Machine-learning estimates, not calculations

compound & theory & remark & result \\
\hline
film of fcc Ni(100) on cubic FeS$_{2}$(100) & ML-r²SCAN+rVV10 & this method failed a lab check: work of separation & interface separation energy 2.77 J m-2 \\
film of monoclinic HfTe$_{3}$(001) on cubic ZrRu(100) & ML-r²SCAN+rVV10 & - & interface separation energy 2.77 J m-2 \\
Pb(001)/anti-CdI2-type Nb$_{2}$C(01$\bar{1}$2) & ML-r²SCAN+rVV10 & this method has passed no lab check, and failed one on pairs that react & work of interfacial separation per unit area 2.15 J m-2 \\
Pm-3m PrMg(110) on R-3m Ba2PCl(10-14) & ML-r²SCAN+rVV10 & this method failed a lab check: work of separation & interface separation energy 0.82 J m-2 \\
film of cubic NiMnSb(100) on cubic InAs(100) & ML-r²SCAN+rVV10 & this method failed a lab check: work of separation & interface separation energy 2.15 J m-2 \\
film of bcc Nb(100) on tetragonal Ta$_{5}$Si$_{3}$(211) & ML-r²SCAN+rVV10 & - & interface separation energy 4.45 J m-2 \\
Pnma PtSi(100) on Pbcn FeAl3Si2(001) & ML-r²SCAN+rVV10 & - & interface separation energy 3.27 J m-2 \\
film of B2 TiRe(100) on CsCl-type TlCl(110) & ML-r²SCAN+rVV10 & this method failed a lab check: work of separation & interface separation energy 1.3 J m-2 \\
film of tetragonal Mo$_{5}$Si$_{3}$(101) on cubic GaSb(110) & ML-r²SCAN+rVV10 & this method failed a lab check: work of separation & interface separation energy 2.17 J m-2 \\
Pnnm InS(010) on R-3m MgAl2Se4(0001) & ML-r²SCAN+rVV10 & - & interface separation energy 0.23 J m-2 \\
Sr(111) on C(110) (diamond structure) & ML-r²SCAN+rVV10 & this method failed its lab check & work of interfacial separation per unit area 2.59 J m-2 \\
film of TiO$_{2}$(112) (I4$_{1}$/amd) on cubic CeO$_{2}$(110) & ML-r²SCAN+rVV10 & - & interface separation energy 0.65 J m-2 \\
P63/mmc Hf2S(0001) on C2/m Ni3Sn4(20-1) & ML-r²SCAN+rVV10 & - & interface separation energy 3.41 J m-2 \\
film of cubic ScSe(100) on C15 HfMo$_{2}$(111) & ML-r²SCAN+rVV10 & - & interface separation energy 2.35 J m-2 \\
film of trigonal SiO$_{2}$(01$\bar{1}$1) on cubic Na$_{2}$Se(110) & ML-r²SCAN+rVV10 & - & interface separation energy 1.69 J m-2 \\
Pnma PdGe(101) on P6/mmm TaB2(10-11) & ML-r²SCAN+rVV10 & - & interface separation energy 2.14 J m-2 \\
film of SnSe(100) (Pnma) on rhombohedral BaSiF$_{6}$(11$\bar{2}$0) & ML-r²SCAN+rVV10 & - & interface separation energy 0.26 J m-2 \\
Pm-3m RuAl(110) on Pm-3m TmIn3(110) & ML-r²SCAN+rVV10 & - & interface separation energy 2.76 J m-2 \\
Pm-3m YAg(111) on P42/mnm TaO2(100) & ML-r²SCAN+rVV10 & - & interface separation energy 1.66 J m-2 \\
Ce(001)/Ca-terminated orthorhombic perovskite-type CaZrO$_{3}$(010) & ML-r²SCAN+rVV10 & this method failed a lab check: a work of adhesion's change between two substrates & work of interfacial separation per unit area 1.36 J m-2 \\
Pnma PtSi(100) on P63/mmc Lu(10-11) & ML-r²SCAN+rVV10 & - & interface separation energy 4.05 J m-2 \\
film of tetragonal MnGa(001) on hexagonal ScB$_{2}$(0001) & ML-r²SCAN+rVV10 & - & interface separation energy 5.5 J m-2 \\
film of CsCl-type ThTe(110) on hcp Os(0001) & ML-r²SCAN+rVV10 & - & interface separation energy 3.1 J m-2 \\
film of MoSi2-type OsAl$_{2}$(001) on rhombohedral GeTe(11$\bar{2}$0) & ML-r²SCAN+rVV10 & - & interface separation energy 1.4 J m-2 \\